Approximate values from a learned model (not calculations).

At the ML-r²SCAN+D3 level, glassy AsSbTe (atomic ratio As:Sb:Te = 31:13:56) (remark: a learned potential made the glass) shows a ΔE_form of 0.09 eV atom⁻¹. At the ML-r²SCAN+rVV10 with HSE06 band edges level, Sb (0001) on a calcite-structured MgCO3 (10−14) substrate shows a Schottky barrier Φn of 2.97 eV. According to ML-r2SCAN meta-GGA, Pd12CuLa4 in #229 has a plasma frequency of 3.44 eV. At the ML-r2SCAN meta-GGA level, Y in the Al matrix (T = 550 K) shows a free energy change per solute atom on segregation from the bulk to grain boundaries of -0.93 eV. According to ML-r²SCAN+rVV10, glassy Si–Nb–O–N (26.5 at.% Si, 10.3 at.% Nb, 32.2 at.% O and 31 at.% N) (remark: a learned potential made the glass) has a per-atom formation energy of -1.93 eV atom⁻¹. At the ML-r2SCAN meta-GGA level, the (1 3 1) facet of Zn2AuGd in #63 shows an E_surf of 1.13 J m-2. At the ML-HSEsol level, BiSiTe3 in #162 shows an estimated VBM–CBM gap of 0.98 eV. According to ML-r²SCAN+rVV10, Ti3Al (0001) grown on LiCl (100) (remark: this method failed a lab check) has a work per unit area to separate the interface into two free surfaces of 0.57 J m-2.